Estimated by a model fitted to DFT

1. corundum-type gallium oxide (11−20) covered by nickel monoaluminide (110): ML-estimated r²SCAN+rVV10 (remark: this method failed a lab check: a work of adhesion's change between two substrates) work of separation 1.61 J m-2